Machine-learning estimates for known or invented materials.

Formula, Method, Remark, Unrelaxed work of separation [J m-2]
InRu/a-ZrO2 interface, ML-r²SCAN, a learned potential made the glass, 0.50
crystalline IrNi/a-ZrO2 interface, ML-r²SCAN, a learned potential made the glass, 1.62
"crystalline MoTaN2/a-Al2O3 interface, with 4.5 interfacial O atoms per nm²", ML-r²SCAN, a learned potential made the glass, 3.75
"SbSr/a-HfO2 interface, with 7 interfacial O atoms per nm²", ML-r²SCAN, a learned potential made the glass, 2.98
Ni3Ga/a-SiO2 interface, ML-r²SCAN, a learned potential made the glass, 0.44
"crystalline AgMo/a-ZrO2 interface, with 4.5 interfacial O atoms per nm²", ML-r²SCAN, a learned potential made the glass, 2.40
crystalline Nb3MoN4 on amorphous SiO2, ML-r²SCAN, a learned potential made the glass, 0.92
"crystalline V3AlN4/a-ZrO2 interface, with 2 interfacial O atoms per nm²", ML-r²SCAN, a learned potential made the glass, 3.55
Pd3Cu/a-Al2O3 interface, ML-r²SCAN, a learned potential made the glass, 1.13
"largely disordered La3Ni/a-ZrO2 interface, with 4.5 interfacial O atoms per nm²", ML-r²SCAN, a learned potential made the glass, 4.41
BiV/a-SiO2 interface, ML-r²SCAN, a learned potential made the glass, 0.04
NbRe on amorphous ZrO2, ML-r²SCAN, a learned potential made the glass, 3.31
"In3V/a-HfO2 interface, with 2 interfacial O atoms per nm²", ML-r²SCAN, a learned potential made the glass, 1.54
PtRh/a-ZrO2 interface, ML-r²SCAN, a learned potential made the glass, 1.64
Mn3Hf on amorphous ZrO2, ML-r²SCAN, a learned potential made the glass, 3.73
"largely disordered AlCa/a-HfO2 interface, with 7 interfacial O atoms per nm²", ML-r²SCAN, a learned potential made the glass, 3.08